Surrogate-model predictions

Calculations on a S–Al defect pair (S$_{O}$–Al$_{Hf}$) in o-HfO$_{2}$ (space group No. 29) with ML-predicted HSE06 (remark: shallow levels aren't counted) yield a transition level (5+/3+) below E$_{c}$ of 4.85 eV.